Wherever a method is named below, the value is a machine-learned estimate of what it would give, not a calculation or measurement. Some random noise has been added.

For a vanadium-for-Si substitution adjacent to a S-for-Ge substitution in zinc-blende SiGe (an ordered alloy), we find the ML-predicted DFT-HSE06 pairing energy for neutral pair from neutral constituents (positive = bound) to be about 2.1 eV.
The value we adopt for the ML-predicted DFT-HSE06 association energy (neutral pair from neutral constituents, positive means attraction) of a vacancy of Ge next to Cu on Ge's site in zinc-blende SiGe (F-43m, an ordered alloy) is 1.71 eV.
Applied to one S atom in an interstitial position added to the dopant-decorated vacancy Ga3V in silicon, ML-predicted DFT-HSE06 gives the neutral-interstitial binding energy as about 5.7 eV.
For Nb on a lattice site next to Bi on a lattice site in Ge, we find the ML-predicted DFT-HSE06 binding energy (positive if they attract) (between neutral defects) to be about 1.1 eV.
The ML-predicted DFT-HSE06 functional places the pairing energy (neutral pair from neutral constituents, energy cost of separating the pair) for interstitial Cl next to interstitial O in diamond cubic Si (Fd-3m) at 0.79 eV.
The entry for elemental silicon containing Cr at an interstitial site attached to a vacancy decorated with two P on adjacent substitutional sites (remark: all defects neutral) records the ML-predicted DFT-HSE06 binding energy of the added interstitial as 2.90 eV.
With the ML-predicted DFT-HSE06 functional, the full dissociation energy (cost of separating the cluster into a vacancy and individual dopants, all neutral) for the SBi3V complex in diamond cubic Si (Fd-3m) works out to about 8.3 eV.
For a cluster of three Mg and one Al substituted next to a vacancy in diamond-cubic Ge (Fd-3m), we find the ML-predicted DFT-HSE06 vacancy-dopant cluster binding energy (amount by which the neutral cluster lies below all its isolated neutral parts) to be 3.8 eV.
Our ML-predicted DFT-HSE06 estimate of the E_bind for neutral defects (positive if bound) for Si-site Y complexed with Zr in an interstitial position in zincblende Si0.5Ge0.5 (F-43m, ordered mixed crystal) is 2.26 eV.
